Calculated results with some random noise added

| crystal | symmetry | system | theory | remark | result |
|---|---|---|---|---|---|
| diamond cubic Si | Fd-3m | Pt on Si's site next to interstitial C | approximate HSE06 | Pt_Si–C_i(0) can rearrange into a lower defect; the host may rearrange around Pt_Si–C_i(0); Pt_Si–C_i can rearrange into a lower defect | transition level below conduction band (0/-1) 0.43 eV |
| wurtzite AlN | P63mc | Y on Al's site next to Zr on Al's site | approximate HSE06 | - | binding energy (positive if they attract) (Fermi level at the conduction band's bottom) 0.32 eV |
| monoclinic hafnia | P21/c, No. 14 | Ca_Hf–Cu_i | approximate HSE06 | - | transition level above valence band (+1/0) 1.43 eV |
| rutile stannic oxide | - | aluminum diffusing interstitially, 3+ charge state | approximate r²SCAN | - | migration barrier (along [0 0 1]) 0.04 eV |
| diamond-cubic germanium | - | N_Ge–v_Ge | approximate HSE06 | - | transition level above valence band (0/-1) -0.09 eV |
| wurtzite gallium(III) nitride | - | Be_Ga–Ge_Ga | approximate HSE06 | - | binding energy (positive if they attract) (Be_Ga(-1) + Ge_Ga(+1) → Be_Ga–Ge_Ga(0)) 0.12 eV |
| beta-Ga2O3 | C2/m | S on O's site next to Zn on Ga's site | approximate HSE06 | S_O–Zn_Ga(+5) can rearrange into a lower defect; S_O–Zn_Ga(+5) has rearranged away from the named sites; S_O–Zn_Ga(+5) may not be converged; the host may rearrange around S_O–Zn_Ga(+5); S_O(+4) may not be converged; the host may rearrange around S_O(+4) | binding energy (positive if they attract) (S_O(+4) + Zn_Ga(+1) → S_O–Zn_Ga(+5)) 3.81 eV |
| rhombohedral yttrium oxyfluoride | - | vacancy-assisted diffusion of substitutional scandium on yttrium sites, 3- charge state | approximate r²SCAN | - | migration barrier (within the (0 0 1) plane) 3.02 eV |
| zinc-blende gallium antimonide | - | Si_Sb–v_Ga | approximate HSE06 | Si_Sb–v_Ga can rearrange into a lower defect | binding energy (positive if they attract) (Si_Sb(-1) + v_Ga(-1) → Si_Sb–v_Ga(-2)) -0.49 eV |
| bixbyite In2O3 | Ia-3 | Ti on In's site next to interstitial H | approximate HSE06 | - | binding energy (positive if they attract) (Fermi level at mid-gap) -0.18 eV |
| 2H-WS2 | P63/mmc | vacancy of W next to interstitial H | approximate HSE06 | - | transition level above valence band (0/-1) 0.24 eV |
| h-boron nitride | P63/mmc, No. 194 | Be_B–N_B | approximate HSE06 | - | binding energy (positive if they attract) (Fermi level at mid-gap) 0.63 eV |